Estimates, from a fitted model

For each compound: ML-estimated highest phonon frequency [cm⁻¹]; ML-estimated energy of formation [eV/atom]; ML-estimated thermal conductivity [W/(cm K)]; ML-estimated melting temperature [K]
Lu1 Ni1 O10 Tb5: 697 -3.5 0.0188 2300
Pb0.69Sn0.31Se: 47.1 -0.47 0.0136 1200
Co1 O12 Sc3 Te1 Y2: 744 -3.1 0.0247 2000
Mo2 Na1 Nd1 O8: 909 -2.5 0.0248 1400
Li6 O9 Y4: 633 -3.1 0.0475 2000
SiGe0.06P1.94: 537 -0.25 0.091 1200
C1 Eu3 In1: 258 -0.45 0.0158 1300
Eu4Ga2O9: 676 -3.1 0.0446 2100
Nd0.2FeGeBi0.8PbO6: 785 -1.7 0.0162 1200
Cs0.02I6K1.98Pt: 190 -0.9 0.0063 720
Cl1 Ti1: 328 -1.3 0.0407 1200
NdAl3(ScO3)4 [R32]: 791 -3.8 0.0389 2100
Hf3 Si4 Tm2: 409 -0.9 0.150 2400
N2 Pd1 Rb2: 1132 -0.19 0.0224 880
Zn3N2O8: 1491 -1.0 0.0181 810
Pb0.4Sn0.32Bi0.08In0.2Te: 64.0 -0.34 0.0083 960
Ge4 Pt3 [R-3m]: 235 -0.41 0.214 1100
C1 Li1 N1 S1: 2142 -0.39 0.0389 550
B5 Ca1 Co1 O10: 1395 -2.6 0.0450 1400
Cu2 O4 Zr1: 708 -2.1 0.0379 1800
Li2 S10 Sm2 Ti3: 423 -1.8 0.0089 1300
La0.36Ca0.64MnO3 [Pnma]: 711 -2.7 0.0260 2000
As1 Ni2 S6 Sc1: 425 -0.80 0.0248 1200
Nd3H4CO5: 2855 -2.3 0.0209 1300